Estimates for ideal, clean interfaces

Formula & Method & Remark & Result \\
\hline
Pnma SrNbO3(100) on P-4m2 CdZnTe2(100) [zincblende (110)] & ML-predicted r2SCAN+rVV10 & this method failed a lab check: work of separation & work of separation per unit area 1.02 J/m² \\
Rh(001) on TiAl-ended Ti3AlC(111) (antiperovskite structure) & ML-predicted r2SCAN+rVV10 & this method has passed no lab check, and failed one on pairs that react & interface separation energy 6.1 J/m² \\
rhombohedral Ti$_{2}$O$_{3}$(11$\bar{2}$0) on hcp Er(0001) & ML-predicted r2SCAN+rVV10 & - & work of separation per unit area 2.82 J/m² \\
ilmenite-type CaSnO$_{3}$(01$\bar{1}$2) on tetragonal InGaP$_{2}$(100) [zincblende (110)] & ML-predicted r2SCAN+rVV10 & - & work of separation per unit area 1.18 J/m² \\
A15 Cr$_{3}$Si(100) on cubic BaNbO$_{3}$(100) & ML-predicted r2SCAN+rVV10 & - & work of separation per unit area 2.57 J/m² \\
tetragonal Mo$_{5}$Si$_{3}$(100) on orthorhombic ScSi(010) & ML-predicted r2SCAN+rVV10 & - & work of separation per unit area 3.01 J/m² \\
CrB-type TaB(111) on B1 ThSe(100) & ML-predicted r2SCAN+rVV10 & - & work of separation per unit area 2.11 J/m² \\
B2 TbZn(100) on SiO$_{2}$(001) (I$\bar{4}$2d) & ML-predicted r2SCAN+rVV10 & this method failed a lab check: work of separation & work of separation per unit area 3.39 J/m² \\
tetragonal W$_{2}$B(101) on cubic HoTl(110) & ML-predicted r2SCAN+rVV10 & - & work of separation per unit area 3.51 J/m² \\
orthorhombic Cu$_{2}$SnTe$_{3}$(010) on tetragonal WSi$_{2}$(101) & ML-predicted r2SCAN+rVV10 & - & work of separation per unit area 1.28 J/m² \\
monoclinic HgCdO$_{2}$(11$\bar{1}$) on tetragonal CuAlSe$_{2}$(110) & ML-predicted r2SCAN+rVV10 & - & work of separation per unit area 1.21 J/m² \\
La(001) bonded to ZrSi$_{2}$(001) & ML-predicted r2SCAN+rVV10 & this method has passed no lab check, and failed one on pairs that react & interface separation energy 2.44 J/m² \\
cubic PdCu$_{3}$(110) on cubic Na$_{2}$S(110) & ML-predicted r2SCAN+rVV10 & this method failed a lab check: work of separation & work of separation per unit area 1.2 J/m² \\
P63/mmc Tm(10-10) on Pnnm Zr2Se(100) & ML-predicted r2SCAN+rVV10 & - & work of separation per unit area 2.23 J/m² \\
trigonal Ti$_{2}$O(10$\bar{1}$0) on tetragonal SrNb$_{4}$O$_{6}$(001) & ML-predicted r2SCAN+rVV10 & - & work of separation per unit area 2.64 J/m² \\
orthorhombic WTe$_{2}$(001) on scheelite-type CaWO$_{4}$(101) & ML-predicted r2SCAN+rVV10 & this method failed a lab check: work of separation & work of separation per unit area 0.28 J/m² \\